Properties predicted by machine learning (not first-principles results).

crystal	space group	functional	bulk modulus K [GPa]
O5Ta4	No. 65	ML-r²SCAN+rVV10	252
Tl2UO6	P321	ML-r²SCAN+rVV10	124
HO31TmV31	No. 12	ML-r²SCAN	193
O16SiV3Y4	No. 115	ML-r²SCAN+U	144